README: all listed values are machine-learned estimates of what the stated method would give and should not be cited as calculations or measurements. Some random noise has been added.

For the Ni(001)/delafossite-type PtCoO2(01-12) interface after the addition of 0.41 ML of H (remark: this method has passed no lab check, and failed one on pairs that react), the relaxed work of separation (cost per unit area of detaching the film, with the impurity on the more favourable face) expected from ML-predicted r2SCAN+rVV10 is about 2.66 J/m².
Method: ML-predicted r2SCAN; property: work of adhesion (energy per area to part the interface into relaxed surfaces, leaving the impurity where the energy is lower); structure: Au(111) deposited over H at an areal density of 13.5 nm^-2 on fluorite-type NiSi2(110) (remark: not checked against measurements); value: about 0.06 J/m2.
The relaxed work of separation (impurity left on the energetically preferred surface) that ML-predicted r2SCAN+rVV10 assigns to the Zn(0001)/TiSi2(001) (C49 structure) interface after the addition of H at an areal density of 4.2 nm^-2 (remark: this method has passed no lab check, and failed one on pairs that react) is 1.3 J/m2.
We consider the Ni(111)-on-SnO2(100) (rutile structure) interface carrying 1/3 ML of Cl (remark: this method failed a lab check: a work of adhesion's change between two substrates), for which the ML-predicted r2SCAN+rVV10 work of adhesion (energy per area to part the interface into relaxed surfaces, leaving the impurity where the energy is lower) is 0.4 J/m2.
In ML-predicted r2SCAN, the relaxed film-substrate work of separation associated with anti-rutile-type Ti2N(101) coated with La(111), with Zr at a dose of 8.8e14 cm^-2 at the boundary (remark: not checked against measurements) is 2.1 J/m2.
In this work, the relaxed separation energy per unit area for Ni(111) bonded to bismite-type Bi2O3(-101) with 3.3 atoms/nm² of B in between (remark: this method failed a lab check: a work of adhesion's change between two substrates) at the ML-predicted r2SCAN+rVV10 level is 2.2 J/m2.
Property: relaxed separation work; system: the interface between TiN(001) and RuSi(110) (caesium chloride structure) containing N at an areal density of 12.1 nm^-2 (remark: not checked against measurements); ML-predicted r2SCAN value: 0.95 J/m².
Checked the ML-predicted r2SCAN+rVV10 work of separation for Au(001) bonded to NiGe(011) (MnP structure) with 1.2e15 F atoms per square centimetre in between (remark: this method has passed no lab check, and failed one on pairs that react) and got 0.5 J/m2.
